Surrogate-model predictions

| compound | theory | remark | work of separation per unit area [J/m²] |
|---|---|---|---|
| P63/mmc AuSn(10-10) on Pca21 CoAsS(120) | ML-r²SCAN+rVV10 | this method failed a lab check: work of separation | 1.31 |
| Fm-3m NbC(100) on P4/nmm SrHCl(001) | ML-r²SCAN+rVV10 | this method failed a lab check: work of separation | 0.34 |